Output of a DFT surrogate for materials that may not exist (not simulated directly).

Within ML-r²SCAN, LaSc2Mg9 (space group #146) is found to have a reflectance (550 nm) of 63.4 %.